Estimated by a model fitted to DFT

{"compound": "Ni3Sn4(001) (C2/m) on CoSi(100) (P213)", "method": "ML-predicted r²SCAN+rVV10", "work of separation W_sep [J m⁻²]": 2.42}
{"compound": "Th(111) (Fm-3m) on MgAu(111) (Pm-3m)", "method": "ML-predicted r²SCAN+rVV10", "work of separation W_sep [J m⁻²]": 2.46}
{"compound": "Rh(111) on GaN(11−20) (wurtzite structure)", "method": "ML-predicted r²SCAN+rVV10", "remark": "this method failed its lab check", "work of separation W_sep [J m⁻²]": 2.43}
{"compound": "Pm-3m NdHg(110) on I4/mmm Bi2O2Se(103)", "method": "ML-predicted r²SCAN+rVV10", "remark": "this method failed a lab check: work of separation", "work of separation W_sep [J m⁻²]": 2.16}
{"compound": "Ag(110) (Fm-3m) on FeSe2(101) (Pnnm)", "method": "ML-predicted r²SCAN+rVV10", "remark": "this method failed a lab check: work of separation", "work of separation W_sep [J m⁻²]": 1.22}
{"compound": "Mo2N(001) (I41/amd) on Cr(100) (Im-3m)", "method": "ML-predicted r²SCAN+rVV10", "work of separation W_sep [J m⁻²]": 4.6}
{"compound": "ZrTe(10-11) (P-6m2) on FePt(100) (P4/mmm)", "method": "ML-predicted r²SCAN+rVV10", "work of separation W_sep [J m⁻²]": 3.51}
{"compound": "Sc4C3(100) (I-43d) on PtS(101) (P42/mmc)", "method": "ML-predicted r²SCAN+rVV10", "work of separation W_sep [J m⁻²]": 2.75}
{"compound": "AlInP2(100) (P-4m2) [zincblende (110)] on SmSF(001) (P4/nmm)", "method": "ML-predicted r²SCAN+rVV10", "work of separation W_sep [J m⁻²]": 0.77}
{"compound": "LaPb3(111) (Pm-3m) on La(0001) (P63/mmc)", "method": "ML-predicted r²SCAN+rVV10", "work of separation W_sep [J m⁻²]": 1.74}
{"compound": "Fm-3m HoN(100) on F-43m DyNiSb(110)", "method": "ML-predicted r²SCAN+rVV10", "work of separation W_sep [J m⁻²]": 1.24}
{"compound": "Ni(110) (Fm-3m) on ZrPtGe(100) (Pnma)", "method": "ML-predicted r²SCAN+rVV10", "work of separation W_sep [J m⁻²]": 4.78}
{"compound": "Pmmn RuB2(100) on P6/mmm ThIr5(0001)", "method": "ML-predicted r²SCAN+rVV10", "work of separation W_sep [J m⁻²]": 5.25}
{"compound": "FeNi(001) (P4/mmm) on Ni(111) (Fm-3m)", "method": "ML-predicted r²SCAN+rVV10", "work of separation W_sep [J m⁻²]": 4.82}
{"compound": "I4/mcm TiSb2(101) on Cmcm YBO3(100)", "method": "ML-predicted r²SCAN+rVV10", "remark": "this method failed a lab check: work of separation", "work of separation W_sep [J m⁻²]": 1.4}
{"compound": "LaSe(100) (Fm-3m) on RuAl(111) (Pm-3m)", "method": "ML-predicted r²SCAN+rVV10", "work of separation W_sep [J m⁻²]": 2.81}